These calculated values have been blurred a little, so none is exact.

Here the change in electron Schottky barrier height for S for Si in the film (site 8, with 5 Ti and 4 Si as neighbours) at a contact of amorphous Ti0.50Si0.50 on Si, wide sample 10 is given by approximate r²SCAN (VASP, relaxed, cutoff ev: 450, datasets: semicore) as 0.00 eV.
Our approximate HSE06 (VASP, unrelaxed, k points: 2) estimate of the change in electron Schottky barrier height for Si-site Ga at the junction of amorphous Ti₀.₅₀Si₀.₅₀ with Si (sample no. 14, layer 2, site no. 3, local environment: 2 Ti, 4 Si) is about 0.15 eV.
In the approximate r²SCAN (Ansatz, on VASP's structure) description of the B_Si defect coordinated to 1 Ge and 3 Si at site 1 in plane 2 of Si₀.₅Ge₀.₅/a-Ti₀.₅₀(Si,Ge)0.50 junction sample 13, the change in electron Schottky barrier height is about 0.02 eV.
Approximate HSE06 + SOC predicts the change in electron Schottky barrier height for As for Si in the film (site 3, with 3 Y and 3 Si as neighbours) at a contact of amorphous Y0.33Si0.67 on Si, sample 4 to be about 0.12 eV.
Question: For substitutional Sn at the Ge site with 4 Ni and 2 Si neighbours (site 1) in the amorphous layer of the a-Ni₀.₅₀(Si,Ge)0.50/Si₀.₅Ge₀.₅ contact (sample 2), what is the change in electron Schottky barrier height in approximate r²SCAN (VASP, relaxed, k points: 4, spin orbit: False)? Answer: -0.02 eV.
